Calculated results with some random noise added

Q: What does approximate HSE06 give for C on O's site next to interstitial Cu in α-quartz SiO2 in P3221 (remark: C_O–Cu_i(+3) may not be converged; the host may rearrange around C_O–Cu_i(+3))?
A: The (3+/2+) thermodynamic transition level above the valence band edge is 0.6 eV.

Q: What does approximate r²SCAN give for Br hopping between interstitial positions in ordered ferroelectric Hf0.5Zr0.5O2 in Pc, No. 7 (-1 charge state) (remark: In r2SCAN a form with the displaced host atom further from the guest, or the host further rearranged, lies up to 0.6 eV below the lowest compact form)?
A: The migration energy along [1 0 0] is 1.51 eV.

Task: estimate the approximate HSE06 result for a Ge–Ge defect pair (Ge_Al–Ge_Al) in AlN (remark: the host may rearrange around Ge_Al–Ge_Al(-2)).
Answer: (0/2−) thermodynamic transition level above the valence band edge 5 eV

Q: What does approximate HSE06 give for a vacancy of As next to a vacancy of Ga in zinc-blende GaAs in F-43m?
A: The (+/0) thermodynamic transition level above the valence band edge is -0.24 eV.

Q: What does approximate HSE06 give for a H–Li defect pair (H_i–Li_Be) in wurtzite BeO?
A: The binding energy of the complex (positive means attraction) for Li_Be[−] + H_i[+] → (Li_Be–H_i)[0] is 0.91 eV.

Task: estimate the approximate HSE06 result for Hf on In's site next to Si on Ga's site in InGaZnO4 in P2/m (an ordered alloy).
Answer: binding energy of the complex (positive means attraction) for neutral defects -0.52 eV

Q: What does approximate HSE06 give for a Mg–F defect pair (Mg_Ga–F_O) in monoclinic Ga2O3?
A: The binding energy of the complex (positive means attraction) for Fermi level at the host's own trapped hole's level is 0.5 eV.

Q: What does approximate HSE06 give for a F–C defect pair (F_S–C_S) in 2H-MoS2 in P6_3/mmc, No. 194 (remark: at or just beyond a band edge in HSE06)?
A: The (+/0) thermodynamic transition level above the valence band edge is -0.22 eV.